Surrogate-model predictions

With ML-r2SCAN+rVV10, we obtain for RuAl(110) on ZrSiO4(100) (zircon structure) (remark: this method failed a lab check: a work of adhesion's change between two substrates) an interface separation energy of 1.08 J/m2.
Calculations on Pca21 CoAsS(010) on I4/mmm SnF4(001) with ML-r2SCAN+rVV10 yield a work of separation per unit area of 0.64 J/m2.
Calculations on R-3m Bi2Te2S(0001) on Pbam Bi2Al4O9(001) with ML-r2SCAN+rVV10 yield a work of separation per unit area of 0.22 J/m2.
With ML-r2SCAN+rVV10, we obtain for the Ta3Al2C(100)/ferroelectric orthorhombic HfO2(100) interface (remark: this method failed a lab check: work of separation) a work of separation per unit area of 2.23 J/m2.
Calculations on the LiF(100)/LiZnP(110) interface with ML-r2SCAN+rVV10 yield a work of separation per unit area of 0.45 J/m2.
Calculations on Pd(111) on V-ended SrVO3(001) (cubic perovskite structure) with ML-r2SCAN+rVV10 (remark: this method has passed no lab check, and failed one on pairs that react) yield an interface separation energy of 1.57 J/m2.
With ML-r2SCAN+rVV10, we obtain for the VB2(10-11)/Pd3Te2(010) interface a work of separation per unit area of 1.9 J/m2.
With ML-r2SCAN+rVV10, we obtain for the SnSe(111) [Cmcm]/Ca2SnO4(010) interface a work of separation per unit area of 1.1 J/m2.